ML estimates (not calculations):

We ran ML-r2SCAN+rVV10 on monolayer Bi2Te3 supported on Bi(0001) and found that its rigid work of separation is 0.34 J m⁻².

We ran ML-r2SCAN on an isolated Zr impurity in manganese in Fm-3m and found that its solution energy relative to the elemental solute is 0.30 eV.